Estimated by a model fitted to DFT

Formula, Method, Remark, Work of separation [J/m²]
CrB-type NiB (110)/rhombohedral CaGa2As2 (11-20), ML-estimated r²SCAN+rVV10, this method failed a lab check: work of separation, 2.02
tetragonal CuGaS2 (110)/triclinic In4Sn3O12 (001), ML-estimated r²SCAN+rVV10, -, 1.04
film of Cu (001) on YF3 (010), ML-estimated r²SCAN+rVV10, this method failed a lab check: a work of adhesion's change between two substrates, 0.43
MAX-phase V2GaC (10-10)/hexagonal Ti5Si3 (10-10), ML-estimated r²SCAN+rVV10, -, 3.18
zinc-blende ZnTe (111)A/rhombohedral Bi2Se3 (0001), ML-estimated r²SCAN+rVV10, -, 0.34
P63/mmc Hf(10-11) on P63/mmc Sr(0001), ML-estimated r²SCAN+rVV10, -, 1.68
film of Sr (001) on InTaO4 (010), ML-estimated r²SCAN+rVV10, this method failed a lab check: a work of adhesion's change between two substrates, 2.23
cubic YPt3 (100)/fcc Co (111), ML-estimated r²SCAN+rVV10, -, 3.81
SiO2 (101) (P4_32_12)/orthorhombic LaOS (110), ML-estimated r²SCAN+rVV10, -, 1.92
cubic Pd3Sn (100)/hexagonal Re (0001), ML-estimated r²SCAN+rVV10, -, 4.28
fcc Pb (111)/hexagonal Hf3Al3C5 (0001), ML-estimated r²SCAN+rVV10, -, 1.81
I4/mmm In(110) on R-3m Pt3Te4(0001), ML-estimated r²SCAN+rVV10, -, 0.7